Predictions of a model fitted to DFT for materials that may not exist:

Compound, Space group, System, Functional, Remark, Transition level ε(+/0) measured from the VBM [eV]
Be4OS3, Pmn2_1, Al at the Be position (Al_Be), ML-r2SCAN with HSE06 band edges, further charges may be stable, 4.31
CdInPS, R3m, Zn at the Cd position (Zn_Cd), ML-HSE, further charges may be stable, 0.01
antifluorite Mg2C, -, Er at the Mg position (Er_Mg), ML-r2SCAN with HSE06 band edges, further charges may be stable; 4f levels left out, 1.35
MgIn2SnAs4, I-42m, Ca on In's site, ML-DD-RSH-CAM, further charges may be stable, 0.05
Pd(NO3)2, P21/c, Cl on O's site, ML-HSE, further charges may be stable, 0.80
ordered Mg0.5Cd0.5Te, P-4m2, Cd on the Te site (Cd_Te), ML-r2SCAN+rVV10 with HSE06 band edges, further charges may be stable, 1.32
Ta4Co5As5, I-4, Se at the As position (Se_As), ML-r2SCAN with HSE06 band edges, further charges may be stable, 1.85
SiO2, P3221, P on Si's site, ML-HSE, further charges may be stable, 6.05
MgSnN2, Pna21, interstitial H, ML-DD-RSH-CAM, further charges may be stable, 2.74
In2Ti2O7, C2/m, N at the O position (N_O), ML-r2SCAN with HSE06 band edges, further charges may be stable, 1.72
RbLiO, P4/nmm, Cl on O's site, ML-r2SCAN with HSE06 band edges, further charges may be stable, 4.13
AlPO4, P-1, S at the P position (S_P), ML-DD-RSH-CAM, further charges may be stable, 6.46